Values estimated by a neural network for materials that may not exist (not calculations).

At the ML-r²SCAN level, Si2ZnC (R3m, #160) shows a characteristic Debye temperature Θ of 573 K.

At the ML-r²SCAN level, Y2InFe4Ge2 (I4/mmm) shows a characteristic Debye temperature Θ of 340 K.

According to ML-r²SCAN, TiPd4In3 (P4/mmm, #123) has a characteristic Debye temperature Θ of 256 K.

According to ML-r²SCAN, Sr2Au4Mg3Ge (P-4m2, #115) has a characteristic Debye temperature Θ of 175 K.

At the ML-r²SCAN level, Y6FePt2 (P-62m, #189) shows a characteristic Debye temperature Θ of 181 K.

At the ML-r²SCAN level, Ru2AlGa (P4/mmm) shows a characteristic Debye temperature Θ of 491 K.

At the ML-r²SCAN level, Sc3Ru4In (R-3m, #166) shows a characteristic Debye temperature Θ of 371 K.

At the ML-r²SCAN level, Zr3GeN4 (Pm-3m, #221) shows a characteristic Debye temperature Θ of 517 K.

At the ML-r²SCAN level, Pd3Ga4 (Pm-3m, #221) shows a characteristic Debye temperature Θ of 269 K.

At the ML-r²SCAN level, Y4Ge3Si (Pmm2, #25) shows a characteristic Debye temperature Θ of 394 K.

According to ML-r²SCAN, Co7Ir (Fm-3m, #225) has a characteristic Debye temperature Θ of 450 K.

According to ML-r²SCAN, La2Zn14Ni3Ag3Rh (Pmmn, #59) has a characteristic Debye temperature Θ of 272 K.